tetragonal BaMoO4 [I41/a], F dopant on an O site, in the growth that favours it most by ML-r2SCAN with HSE06 band edges (remark: further charges may be stable) => formation energy (EF = Eg/2) 0.39 eV
cubic BiRhS [P213], N dopant on a S site, in the growth that favours it most by ML-r2SCAN with HSE06 band edges (remark: further charges may be stable) => formation energy (EF = Eg/2) 3.54 eV
trigonal MnBe2P2 [P-3m1], P-site vacancy, in the growth that favours it most by ML-r2SCAN+rVV10 with HSE06 band edges (remark: further charges may be stable) => formation energy (EF = Eg/2) 2.23 eV
monoclinic BaRa2CaMoO7 [C2], Sr dopant on a Ca site, in the growth that favours it most by ML-r2SCAN with HSE06 band edges (remark: further charges may be stable) => formation energy (EF = Eg/2) 0.15 eV
triclinic Be3B7N7Te3 [P-1], interstitial H by an ML model of the study of a defect (r2SCAN+rVV10, against HSE06's band edges) (remark: further charges may be stable) => ΔEf of the defect at midgap under optimal growth conditions for its formation 1.51 eV
rhombohedral Cd4SeS3 [R3m], antisite S on the Cd sublattice, in the growth that favours it most by ML-r2SCAN+rVV10 with HSE06 band edges (remark: further charges may be stable) => formation energy (EF = Eg/2) 2.31 eV
orthorhombic CuBS2 [Pna21], interstitial Ag by an ML model of the study of a defect (r2SCAN+rVV10, against HSE06's band edges) (remark: further charges may be stable) => ΔEf of the defect at midgap under optimal growth conditions for its formation 3.84 eV
monoclinic Cu2ZnGeTeS3 [Cm], Fe dopant on a Cu site by an ML model of the study of a defect (r2SCAN, against HSE06's band edges) (remark: further charges may be stable) => ΔEf of the defect at midgap under optimal growth conditions for its formation 0.68 eV
orthorhombic La3TaO7 [Cmcm], Ho dopant on a La site by an ML model of the study of a defect (r2SCAN, against HSE06's band edges, with one trapped carrier's self-interaction removed) (remark: further charges may be stable) => ΔEf of the defect at midgap under optimal growth conditions for its formation 0.28 eV
tetragonal ThNI [P4/nmm], O dopant on an I site, in the growth that favours it most by ML-r2SCAN+rVV10 with HSE06 band edges (remark: further charges may be stable) => formation energy (EF = Eg/2) 2.31 eV
SrHfO3 [I4/mcm], La on Sr's site, in the growth that favours it most by ML-r2SCAN with HSE06 band edges (remark: further charges may be stable) => formation energy (EF = Eg/2) -1.65 eV
Li2MoN2 [P63/mmc], Cu on Li's site by an ML model of the study of a defect (r2SCAN, against HSE06's band edges) (remark: further charges may be stable) => ΔEf of the defect at midgap under optimal growth conditions for its formation 0.85 eV
orthorhombic CaMgTi2O6 [Pmc21], Er dopant on a Ca site by an ML model of the study of a defect (r2SCAN, against HSE06's band edges, with one trapped carrier's self-interaction removed) (remark: further charges may be stable) => ΔEf of the defect at midgap under optimal growth conditions for its formation -1.78 eV
SrZnSbF [P4/nmm], O on Sb's site, in the growth that favours it most by ML-r2SCAN with HSE06 band edges (remark: further charges may be stable) => formation energy (EF = Eg/2) 1.83 eV
Ag3BS3 [R3c], interstitial B, in the growth that favours it most by ML-r2SCAN with HSE06 band edges (remark: further charges may be stable) => formation energy (EF = Eg/2) 2.83 eV
tetragonal Be3Hf2O7 [P-421m], O-site vacancy, in the growth that favours it most by ML-r2SCAN with HSE06 band edges (remark: further charges may be stable) => formation energy (EF = Eg/2) -0.60 eV
monoclinic Be2Sn2AsP3 [C2], interstitial H by an ML model of the study of a defect (r2SCAN, against HSE06's band edges) (remark: further charges may be stable) => ΔEf of the defect at midgap under optimal growth conditions for its formation 1.79 eV
orthorhombic MgTi2O5 [Cmcm], antisite Mg on the Ti sublattice, in the growth that favours it most by ML-r2SCAN with HSE06 band edges (remark: further charges may be stable) => formation energy (EF = Eg/2) 1.61 eV
monoclinic Sr6TeS5 [C2/m], native Sr interstitial, in the growth that favours it most by ML-r2SCAN+rVV10 with HSE06 band edges (remark: further charges may be stable) => formation energy (EF = Eg/2) 2.10 eV
orthorhombic Ba2Sc2Te5 [Pnma], Te-site vacancy, in the growth that favours it most by ML-r2SCAN+rVV10 with HSE06 band edges (remark: further charges may be stable) => formation energy (EF = Eg/2) 0.84 eV
monoclinic MgAu2HfO4 [C2/c], Cu dopant on an O site by an ML model of the study of a defect (r2SCAN, against HSE06's band edges, with one trapped carrier's self-interaction removed) (remark: further charges may be stable) => ΔEf of the defect at midgap under optimal growth conditions for its formation 4.59 eV
monoclinic Ca2Hf3O8 [C2/m], interstitial H by an ML model of the study of a defect (r2SCAN, against HSE06's band edges) (remark: further charges may be stable) => ΔEf of the defect at midgap under optimal growth conditions for its formation 0.63 eV
orthorhombic SrCu2O2 [Immm], Ga dopant on a Sr site by an ML model of the study of a defect (r2SCAN, against HSE06's band edges) (remark: further charges may be stable) => ΔEf of the defect at midgap under optimal growth conditions for its formation 2.32 eV
orthorhombic Mg2GaNbN4 [Pmn21], native Ga interstitial, in the growth that favours it most by ML-r2SCAN with HSE06 band edges (remark: further charges may be stable) => formation energy (EF = Eg/2) 4.11 eV
hexagonal BaSn3O4 [P-62c], interstitial Au by an ML model of the study of a defect (r2SCAN, against HSE06's band edges) (remark: further charges may be stable) => ΔEf of the defect at midgap under optimal growth conditions for its formation 1.87 eV
monoclinic Ga4TiO8 [C2/m], Au dopant on an O site, in the growth that favours it most by ML-r2SCAN with HSE06 band edges (remark: further charges may be stable) => formation energy (EF = Eg/2) 1.84 eV
monoclinic C7N2S2F5 [C2/c], interstitial Ag by an ML model of the study of a defect (r2SCAN+rVV10, against HSE06's band edges) (remark: further charges may be stable) => ΔEf of the defect at midgap under optimal growth conditions for its formation 1.40 eV
tetragonal Zn2SiS4 [I-42d], S-site vacancy, in the growth that favours it most by ML-r2SCAN with HSE06 band edges (remark: further charges may be stable) => formation energy (EF = Eg/2) 2.03 eV
cubic Na2S [Fm-3m], F dopant on a S site, in the growth that favours it most by ML-r2SCAN with HSE06 band edges (remark: further charges may be stable) => formation energy (EF = Eg/2) 0.17 eV
BaGeSe3 [Pnma], Ge on Ba's site, in the growth that favours it most by ML-r2SCAN+rVV10 with HSE06 band edges (remark: further charges may be stable) => formation energy (EF = Eg/2) 0.79 eV
rhombohedral YBiCr2O6 [R3], N dopant on an O site, in the growth that favours it most by ML-r2SCAN with HSE06 band edges (remark: further charges may be stable) => formation energy (EF = Eg/2) 2.73 eV
monoclinic Lu8Hf3Th3O24 [P21/c], antisite Hf on the Lu sublattice, in the growth that favours it most by ML-r2SCAN with HSE06 band edges (remark: further charges may be stable) => formation energy (EF = Eg/2) -1.64 eV